# Surrogate-model predictions for known or invented materials (not calculations)

ML-r2SCAN+rVV10 run on bilayer SAs (remark: this method failed a lab check) finished: interfacial work of separation = 0.279 J m⁻²
ML-r2SCAN+rVV10 run on bilayer NbRuTe4 (remark: this method failed a lab check) finished: interfacial work of separation = 0.372 J m⁻²
ML-r2SCAN+rVV10 run on bilayer ThTe₂Br₂ (remark: this method failed a lab check) finished: interfacial work of separation = 0.229 J m⁻²
ML-r2SCAN+rVV10 run on bilayer SiTeSe3 (remark: this method failed a lab check) finished: interfacial work of separation = 0.270 J m⁻²